Calculated results with some random noise added

approximate HSE06 predicts that Sc on Ga's site next to interstitial N in wurtzite GaN in P63mc has a transition level above valence band (0/-1) of 3.11 eV.
approximate r²SCAN predicts that As_{i} diffusion in polar orthorhombic hafnium oxide in #29 (5+ charge state) has a migration barrier (along [0 0 1]) of 2.3 eV.
approximate r²SCAN gives N_{i} diffusion in θ-alumina in #12 (3- charge state) a migration barrier (along [0 1 0]) of 1.44 eV.
approximate HSE06 predicts that Au on Si's site next to interstitial Li in diamond cubic Si in Fd-3m has a binding energy (positive if they attract) (Fermi level at the valence band's top) of -0.12 eV.
approximate HSE06 gives a nearest-neighbor Cu_{Ga}–B_{Ga} pair in zinc blende gallium arsenide a transition level above valence band (-1/-2) of 0.74 eV.
approximate HSE06 predicts that a nearest-neighbor F_{i}–N_{C} pair in 4H-silicon carbide has a transition level below conduction band (+2/0) of 2.89 eV.
approximate r²SCAN predicts that La_{i} diffusion in ordered zinc blende Si0.5Ge0.5 in #216 (3+ charge state) (remark: In r2SCAN, at the highest saddle, a mostly empty level lies below the host's valence edge, so the defect may not quite hold this charge there; At the highest saddle the closed shell isn't the lowest electronic state) has a migration barrier (in all three dimensions) of 1.12 eV.
approximate HSE06 predicts that a nearest-neighbor Sr_{La}–N_{O} pair in A-type lanthanum oxide (remark: the host may rearrange around N_O–Sr_La(+2)) has a transition level above valence band (+3/+2) of 1.65 eV.
approximate HSE06 predicts that a nearest-neighbor Li_{i}–Ge_{Si} pair in alpha-quartz silica (remark: the host may rearrange around Li_i(-1)) has a binding energy (positive if they attract) (Ge_Si(0) + Li_i(-1) → Ge_Si–Li_i(-1)) of 3.38 eV.
approximate HSE06 gives a nearest-neighbor Zn_{In}–Si_{In} pair in cubic indium phosphide in #216 a binding energy (positive if they attract) (Si_In(+1) + Zn_In(-1) → Si_In–Zn_In(0)) of 0.2 eV.
approximate HSE06 predicts that Ga on Mg's site next to a vacancy of Mg in MgO in Fm-3m has a binding energy (positive if they attract) (between neutral defects) of 5.54 eV.
approximate HSE06 gives S migration by the vacancy mechanism in Ga2O3 in C2/m (β-phase, on O's site, paired with a vacancy of O, charge +2) a migration barrier (along [0 1 0]) of 2.12 eV.
approximate HSE06 gives a nearest-neighbor Vac_{B}–O_{N} pair in BN (boron nitride) in #216 a transition level above valence band (-1/-2) of 2.72 eV.
approximate HSE06 predicts that a nearest-neighbor Vac_{In}–Li_{Zn} pair in InGaZnO4 (IGZO) in #10 (an ordered alloy) (remark: the host may rearrange around Li_Zn–v_In(-1); Li_Zn–v_In can rearrange into a lower defect) has a transition level above valence band (-1/-3) of 1.58 eV.
approximate HSE06 gives a nearest-neighbor O_{i}–B_{Ge} pair in diamond-cubic germanium a binding energy (positive if they attract) (between neutral defects) of 0.51 eV.
approximate HSE06 predicts that Vac_{N} in w-aluminum nitride has a transition level above valence band (+3/+2) of 1.01 eV.
approximate HSE06 predicts that N on C's site next to Sn on C's site in C in Fd-3m has a binding energy (positive if they attract) (N_C(+1) + Sn_C(0) → N_C–Sn_C(+1)) of 1.53 eV.
approximate HSE06 gives O_{i} diffusion in fluorite-type calcium fluoride in #225 (2- charge state) (remark: In r2SCAN a form with the displaced host atom further from the guest, or the host further rearranged, lies up to 0.1 eV below the lowest compact form) a migration barrier (in all three dimensions) of 1.37 eV.
approximate HSE06 gives a nearest-neighbor N_{O}–Al_{Ge} pair in hexagonal germanium dioxide a binding energy (positive if they attract) (Al_Ge(-1) + N_O(-1) → Al_Ge–N_O(-2)) of -1.24 eV.
approximate HSE06 gives a nearest-neighbor Si_{Y}–F_{O} pair in cubic yttrium oxide in #206 a transition level above valence band (+3/+2) of 0.77 eV.
approximate r²SCAN predicts that Fe_{i} diffusion in orthorhombic disilicon dinitride oxide in #36 (neutral charge state, unpaired electrons: 2) has a migration barrier (along [0 0 1]) of 0.3 eV.
approximate HSE06 gives S migration by the interstitial mechanism in LiTaO3 in R3c (rhombohedral, charge -2) (remark: In r2SCAN a form with the displaced host atom further from the guest, or the host further rearranged, lies up to 0.3 eV below the lowest compact form; The lowest form's or the saddle's largest moves, in the smaller cell and then in HSE06, add up to over 0.8 Å, so HSE06's value is less sure) a migration barrier (along [1 -1 -1]) of 0.47 eV.
approximate HSE06 predicts that a nearest-neighbor Mg_{Zr}–Hf_{Zr} pair in monoclinic zirconia (remark: the host may rearrange around Hf_Zr–Mg_Zr(+1); the host may rearrange around Mg_Zr(+1)) has a binding energy (positive if they attract) (Hf_Zr(0) + Mg_Zr(+1) → Hf_Zr–Mg_Zr(+1)) of -0.35 eV.
approximate HSE06 gives a nearest-neighbor In_{Zn}–Al_{Zn} pair in zinc blende ZnSe in #216 a transition level above valence band (+2/0) of 2.35 eV.